Approximate values from a learned model for materials that may not exist (not calculations).

When CaSmCuO3Cl [P4/nmm] (at 300 K) is calculated with ML-r2SCAN, the frequency below which phonons contribute 50% of κ_L is 99 cm^-1.
We ran ML-r2SCAN on K2Ba3Sr3CrSiO12 [R-3c] (at 300 K) and found that its frequency below which phonons contribute 50% of κ_L is 47.4 cm^-1.